Surrogate-model predictions

1. InGaZnO4 [P2/m], 1NN complex of Sb occupying one Ga site with a single Ta atom replacing In, an ordered alloy: ML-HSE06 binding energy, neutral complex from neutral partners -0.69 eV